At the ML-r2SCAN with HSE06's shift level, AlWOxNy glass (Al:W = 53:47, O:N = 90:10) (remark: a learned potential made the glass; this method failed a lab check) shows an estimated Tauc gap of 4.0 eV.